Machine-learning estimates for materials that may not exist (not calculations).

compound  symmetry  system  theory  result
Ba2Ca7CO11  P21/c  -  ML-r²SCANh, of the electrons alone, at long wavelengths  birefringence 0.02
Mn21Cu4Mo7  Cm  -  ML-r2SCAN  volume 14 Å³/atom
Be4Te3Se  P-43m  at 300 K  ML-r²SCAN+rVV10  tunnelling percent of conductivity 0
ScIrLi2  P4/mmm  -  ML-r2SCAN  estimated band gap with spin-orbit coupling 0.0 eV